Approximate values from a learned model for materials that may not exist (not calculations).

ML-DFT-r2SCAN predicts that a (10-11) slab of sodium hafnate [R-3, No. 148] has an ionization potential (IP) of 4.67 eV.
ML-r2SCAN+U+rVV10 gives a (11-26) slab of thallium(I) hexafluorophosphate [R-3, No. 148] an ionization potential (IP) of 8.66 eV.
ML-DFT-r2SCAN gives a (201) slab of N5ScSi3 [P2_1/m, No. 11] an ionization potential (IP) of 5.28 eV.
ML-DFT-r2SCAN gives a (110) slab of HfNO3Ta [P2_1/c, No. 14] an ionization potential (IP) of 6.60 eV.
ML-DFT-r2SCAN gives a (20-1) slab of aluminium selenide [C2/m, No. 12] an ionization potential (IP) of 6.02 eV.
ML-r2SCAN+rVV10 gives a (10-10) slab of O3RaSi [P6_3/mmc, No. 194] an ionization potential (IP) of 4.03 eV.
ML-r2SCAN+rVV10 gives a (10-11) slab of ClF2Pr [R-3m, No. 166] (remark: 4f levels left out) an ionization potential (IP) of 8.23 eV.
ML-r2SCAN+rVV10 predicts that a (001) slab of As2SeSnZn2 [I-4m2, No. 119] has an ionization potential (IP) of 5.02 eV.
ML-DFT-r2SCAN gives a (210) slab of ordered Mg0.25Zn0.75Se [P-43m, No. 215] an ionization potential (IP) of 5.82 eV.
ML-DFT-r2SCAN predicts that a (110) slab of FNaO7Sr7 [P2_13, No. 198] has an ionization potential (IP) of 3.60 eV.
ML-r2SCAN+rVV10 predicts that a (110) slab of radium titanium oxide (RaTiO3) [P4mm, No. 99] has an ionization potential (IP) of 5.98 eV.
ML-r2SCAN+rVV10 predicts that a (10-1) slab of GaLi3P10SiSr2 [P2, No. 3] has an ionization potential (IP) of 4.01 eV.
ML-r2SCAN+rVV10 predicts that a (112) slab of magnesium indium gallium sulfide (Mg5In4Ga4S17) [I-4, No. 82] has an ionization potential (IP) of 6.22 eV.
ML-DFT-r2SCAN predicts that a (010) slab of BrI4NaSn2 [P2_1/c, No. 14] has an ionization potential (IP) of 6.18 eV.
ML-r2SCAN+rVV10 predicts that the (100) surface of Ge2O3(SO4) [Pmn21] has an ionization potential (IP) of 8.77 eV.
ML-r2SCAN+rVV10 gives a (210) slab of cesium thallium lead bromide (Cs6TlPb5Br18) [P-1, No. 2] an ionization potential (IP) of 5.83 eV.
ML-DFT-r2SCAN predicts that a (111) slab of calcium manganese sulfide (Ca2MnS3) [Pnma, No. 62] has an ionization potential (IP) of 4.34 eV.
ML-DFT-r2SCAN predicts that a (001) slab of ILuO4Tl2 [P4/mmm, No. 123] has an ionization potential (IP) of 6.64 eV.
ML-r2SCAN+rVV10 predicts that a (20-25) slab of cesium potassium copper antimonide (CsK4CuSb2) [R-3m, No. 166] has an ionization potential (IP) of 1.94 eV.
ML-DFT-r2SCAN predicts that the (100) surface of MgGa2SiP4 [I-4] has an ionization potential (IP) of 5.23 eV.
ML-DFT-r2SCAN predicts that a (0001) slab of sodium gold oxide (NaAu5O3) [P-3m1, No. 164] has an ionization potential (IP) of 5.48 eV.
ML-r2SCAN+rVV10 gives a (100) slab of zinc beryllium telluride (ZnBe3Te4) [P-43m, No. 215] an ionization potential (IP) of 5.41 eV.
ML-r2SCAN+U gives the (001) surface of RaZnF4 [Cmc21] an ionization potential (IP) of 6.95 eV.
ML-DFT-r2SCAN predicts that a (101) slab of calcium ferrite [Imma, No. 74] has an ionization potential (IP) of 3.62 eV.